crystal & theory & remark & electron barrier [eV] \\
\hline
1L GeS on an IrTe$_2$ electrode & ML-r2SCAN+rVV10 with HSE06 band edges & this method failed a lab check & 1.69 \\
1L MoS$_2$ on a VSe$_2$ electrode & ML-r2SCAN+rVV10 with HSE06 band edges & this method failed a lab check & 0.99 \\
1L WS$_2$ on a Cd (0001) electrode & ML-r2SCAN+rVV10 with HSE06 band edges & this method failed a lab check & 0.32 \\
monolayer MoSe2 on VN(100) & ML-r2SCAN+rVV10 with HSE06 band edges & this method failed a lab check & 0.34 \\
1L GaTe on an Y (0001) electrode & ML-r2SCAN+rVV10 with HSE06 band edges & this method failed a lab check & 1.00 \\
1L GeS on a TiN (100) electrode & ML-r2SCAN+rVV10 with HSE06 band edges & this method failed a lab check & 0.29 \\
1L PbI$_2$ on an Ir (100) electrode & ML-r2SCAN+rVV10 with HSE06 band edges & this method failed a lab check & 1.03 \\
monolayer TiS3 on In(001) & ML-r2SCAN+rVV10 with HSE06 band edges & this method failed a lab check & 0.19 \\